ML-r2SCAN+rVV10 with HSE06 band edges gives single-layer PtTe2 contacted by HfN(100) (remark: this method failed a lab check) an n-type barrier height of 0.69 eV. ML-r2SCAN+rVV10 with HSE06 band edges gives single-layer MoS2 contacted by Pt3Sn(111) (remark: this method failed a lab check) an n-type barrier height of 0.69 eV. ML-r2SCAN+rVV10 with HSE06 band edges predicts that monolayer HfS2 on Ag(100) (remark: this method failed a lab check) has an n-type barrier height of 0.25 eV. ML-r2SCAN+rVV10 with HSE06 band edges predicts that single-layer WS2 contacted by Nb(110) (remark: this method failed a lab check) has an n-type barrier height of 0.78 eV. ML-r2SCAN+rVV10 with HSE06 band edges gives single-layer PtSe2 contacted by Ru(11-20) (remark: this method failed a lab check) an n-type barrier height of 1.53 eV. ML-r2SCAN+rVV10 with HSE06 band edges gives single-layer WS2 contacted by MoSi2(110) (remark: this method failed a lab check) an n-type barrier height of 0.47 eV. ML-r2SCAN+rVV10 with HSE06 band edges gives single-layer phosphorene contacted by PdBi2 (remark: this method failed a lab check) an n-type barrier height of 0.33 eV. ML-r2SCAN+rVV10 with HSE06 band edges gives single-layer ZrS3 contacted by ZrSiS (remark: this method failed a lab check) an n-type barrier height of 0.24 eV. ML-r2SCAN+rVV10 with HSE06 band edges gives monolayer Sb2Te3 on Sn(101) (remark: this method failed a lab check) an n-type barrier height of -0.15 eV. ML-r2SCAN+rVV10 with HSE06 band edges predicts that single-layer α-In2Se3 (octahedral In down) contacted by ZrTe2 (remark: this method failed a lab check) has an n-type barrier height of -0.11 eV. ML-r2SCAN+rVV10 with HSE06 band edges gives monolayer PtS2 on Hf(0001) (remark: this method failed a lab check) an n-type barrier height of 1.85 eV. ML-r2SCAN+rVV10 with HSE06 band edges predicts that single-layer ZrS2 contacted by Ir(100) (remark: this method failed a lab check) has an n-type barrier height of 0.75 eV. ML-r2SCAN+rVV10 with HSE06 band edges gives single-layer SnS contacted by ZrTe2 (remark: this method failed a lab check) an n-type barrier height of 1.76 eV. ML-r2SCAN+rVV10 with HSE06 band edges predicts that single-layer SnS2 contacted by Zn(0001) (remark: this method failed a lab check) has an n-type barrier height of 0.16 eV. ML-r2SCAN+rVV10 with HSE06 band edges gives single-layer WSSe (S side down) contacted by Sn(101) (remark: this method failed a lab check) an n-type barrier height of 0.53 eV. ML-r2SCAN+rVV10 with HSE06 band edges gives single-layer WSSe (Se side down) contacted by TiN(100) (remark: this method failed a lab check) an n-type barrier height of 0.27 eV.